ML-DFT (r2SCAN) predicts that a (10-12)-oriented surface of Ta<sub>3</sub>Y<sub>2</sub>Ge<sub>3</sub> (space group P6<sub>3</sub>/mcm) has a work function Φ of 3.73 eV.
ML-DD-RSH-CAM gives the V<sub>Np</sub> defect in Li<sub>3</sub>Ca<sub>2</sub>NpS<sub>6</sub> (space group C2/m) (remark: further charges may be stable) a (0/-1) thermodynamic transition level above the valence band edge of 1.78 eV.
ML-r²SCAN+rVV10 with HSE06 band edges predicts that a fcc aluminum (110) contact on L-Mg<sub>2</sub>NF (001), coincidence cell 4 (remark: this method failed a lab check) has an n-type SBH of 1.10 eV.
ML-DFT (r2SCAN) predicts that CdSiHgO<sub>4</sub> (space group Cm) (at a temperature of 300 K) has an isotopically pure lattice thermal conductivity of 1.98 W/m-K.
ML-DFT (r2SCAN) predicts that Al<sub>11</sub>Si<sub>32</sub>Tc<sub>4</sub>Ni<sub>18</sub> (space group Pm) has a compression modulus of 164 GPa.
ML-r²SCAN+rVV10 predicts that an orthorhombic rhodium(III) oxide (100)/tetragonal barium titanate (110) junction (remark: this method failed a lab check) has a work of separation (WoS) of 1.68 J m-2.
an ML model of a dielectric-dependent hybrid+SOC predicts that the interface of potassium tantalate with Ba<sub>0.5</sub>Sr<sub>0.5</sub>Sn<sub>0.25</sub>Ti<sub>0.75</sub>O<sub>3</sub> (substrate: K<sub>0.5</sub>Na<sub>0.5</sub>TaO<sub>3</sub>(001)) (remark: this method failed a lab check) has a VBM of KTaO<sub>3</sub> relative to Ba<sub>0.5</sub>Sr<sub>0.5</sub>Sn<sub>0.25</sub>Ti<sub>0.75</sub>O<sub>3</sub> of -0.24 eV.
ML-DFT (r2SCAN) predicts that the (105) surface of Y3Ni20Ag15Te2 (space group Imm2) has a surface energy of 1.23 J m-2.